Surrogate-model predictions

film of Rh2P(110) on Ba2PCl(10-14)
functional: surrogate r2SCAN+rVV10
remark: this method failed a lab check: work of separation
ideal work of separation: 1.33 J/m2

film of Zn(0001) on MgAg(100)
functional: surrogate r2SCAN+rVV10
ideal work of separation: 1.59 J/m2

film of In(101) on SrCN2(11-20)
functional: surrogate r2SCAN+rVV10
remark: this method failed a lab check: work of separation
ideal work of separation: 0.55 J/m2

film of Li3NbO4(100) on Mg3NF3(100)
functional: surrogate r2SCAN+rVV10
ideal work of separation: 1.82 J/m2

film of Tc(0001) on Ti2AlC(0001)
functional: surrogate r2SCAN+rVV10
ideal work of separation: 5.17 J/m2

film of Nb5Ge3(101) on body-centered cubic W(110)
functional: surrogate r2SCAN+rVV10
ideal work of separation: 4.71 J/m2

film of Hf5Ge3(10-11) on Nb(110)
functional: surrogate r2SCAN+rVV10
ideal work of separation: 3.65 J/m2

Pm-3m YAg(111) on Fm-3m HfB12(111)
functional: surrogate r2SCAN+rVV10
ideal work of separation: 3.88 J/m2

film of TaMoN(001) on Zr3AlN(021)
functional: surrogate r2SCAN+rVV10
ideal work of separation: 2.78 J/m2

film of HoTl(110) on Cu3Sn(100)
functional: surrogate r2SCAN+rVV10
ideal work of separation: 2.09 J/m2

Cr(110) deposited on V2O5(001)
functional: surrogate r2SCAN+rVV10
remark: this method failed a lab check: a work of adhesion's change between two substrates
ideal work of separation: 2.17 J/m2

film of Nb3Si2(110) on YB12(111)
functional: surrogate r2SCAN+rVV10
ideal work of separation: 5.13 J/m2